These notes report only estimates from a machine-learned model of what the named methods would give, not calculations or measurements. Some random noise has been added.

Within the ML-estimated r2SCAN approximation, the best-site segregation energy for an extra iron atom between lattice sites at the interface of Si(001) with an overlayer of Pt2Ge (remark: an idealized interface) takes the value about -1.7 eV.
Within ML-estimated r2SCAN, the film-substrate work of separation (including relaxation, with the impurity remaining on the surface where it is more stable) for the Au(001)/Sc2O3(110) interface with sulfur at a dose of 5.9e14 cm^-2 (remark: not checked against measurements) comes to about 0.2 J m⁻².
In the ML-estimated HSE06 description of substitutional tin on the Mo site paired with the H_Se substitutional defect at nearest-neighbour distance in single-layer MoSe2, the pairing energy (isolated neutral defects minus neutral pair, positive if bound) is 1.26 eV.
In this work, the binding energy (positive if they attract) (between neutral defects) for substitutional Re on the Ge site next to substitutional In on the Si site (ReGe–InSi) in zinc-blende SiGe (alloy with ordered site occupancy) at the ML-estimated HSE06 level is 0.1 eV.
Density functional theory with ML-estimated r2SCAN puts the relaxed work of separation (cost per unit area of detaching the film, with the impurity on the more favourable face) for an interface holding nitrogen at an areal density of 9.2 nm^-2 between Rh(111) and tetragonal zirconia-type HfO2(001) (remark: not checked against measurements) at about 0.16 J m⁻².
For reference, the ML-estimated r2SCAN interface segregation energy (referenced to the dopant inside the semiconductor, negative if the best interface site attracts it) for the TiSi2 (C54)/Ge(111) heterointerface hosting one hydrogen atom in an interstitial position (remark: an idealized interface) is -1.2 eV.
The ML-estimated r2SCAN value of the segregation energy (negative when the best interface site is more stable than a site inside the semiconductor) for the Fe_i defect at the interface that SiGe(001) forms with amorphous HfO1.22N0.52 (remark: an idealized interface; a learned potential made the glass) is -0.5 eV.
System: a single titanium interstitial attached to a dopant-vacancy complex of composition As4V in Si; functional: ML-estimated HSE06; capture energy (drop in energy on adding one neutral interstitial to the neutral cluster): 1.3 eV.
For a system consisting of the Co(0001)/WSi2(001) stack with 8.1 atoms of chromium per square nanometre between the layers (remark: not checked against measurements), the ML-estimated r2SCAN work of adhesion (energy per area to part the interface into relaxed surfaces, leaving the impurity where the energy is lower) is 4.7 J m⁻².
Turning to the complex formed when the Cu_i defect joins a monovacancy with one Zn substituted in its first shell in diamond cubic Si (Fd-3m), the ML-estimated HSE06 interstitial binding energy (relative to the existing neutral cluster and a distant neutral interstitial, positive if bound) amounts to 3.3 eV.
For Nb on Zn's site next to interstitial S in zinc-blende ZnSe (F-43m), the ML-estimated HSE06 Eb (neutral defects, positive means attraction) is about 3.0 eV.
With exchange and correlation described by ML-estimated r²SCAN+rVV10, the interfacial work of separation for the Ca(001)/Hf-ended HfB2(0001) junction incorporating a sheet density of 5.3e14 nitrogen atoms per cm² (remark: this method has passed no lab check, and failed one on pairs that react) is 2.1 J m⁻².
In ML-estimated HSE06, the pair binding energy (positive means attraction) for neutral pair from neutral constituents associated with interstitial B next to interstitial Sc in alpha-SnO (P4/nmm) is 0.4 eV.
Method: ML-estimated r2SCAN; property: interfacial work of separation; structure: the Mo(110)/KCl(001) stack with 7.7 atoms/nm² of boron between the layers (remark: not checked against measurements); value: 0.2 J m⁻².
If you need the pair binding energy for neutral pair from neutral constituents (> 0 is attractive) for Ta on Si's site next to interstitial Ta in 4H-SiC (P63mc), ML-estimated HSE06 gives 1.37 eV.
With ML-estimated HSE06, the pairing energy for neutral pair from neutral constituents (energy released on pairing) for the Hf–N complex (Hf_i–N_As) in cubic BAs is 2.6 eV.
